## orthorhombic Na3Cd2Ge2P15 [Cmcm, No. 63]
ML-r²SCAN results
average elastic wave velocity v_m: 2.8 km s⁻¹

## triclinic Ge22H22MnN8O6S2 [P-1, No. 2]
ML-r2SCAN+rVV10 results
average elastic wave velocity v_m: 2.1 km s⁻¹

## tetragonal P12H12HfBrCdN8 [P4/n, No. 85]
ML-r2SCAN+rVV10 results
average elastic wave velocity v_m: 2.3 km s⁻¹

## monoclinic Cu4TcRhCl6F8 [Pc, No. 7]
ML-r2SCAN+U results
average elastic wave velocity v_m: 2.0 km s⁻¹

## orthorhombic MgVO3Cl [Pnma, No. 62]
ML-r²SCAN results
average elastic wave velocity v_m: 3.5 km s⁻¹

## orthorhombic Hf3TiSi2 [Fmm2, No. 42]
ML-r²SCAN results
average elastic wave velocity v_m: 3.7 km s⁻¹

## monoclinic Nd2Re3B6 [C2/c, No. 15]
ML-r²SCAN results
average elastic wave velocity v_m: 3.8 km s⁻¹

## trigonal Mg2Pt3AgSi4 [P3m1, No. 156]
ML-r²SCAN results
average elastic wave velocity v_m: 2.3 km s⁻¹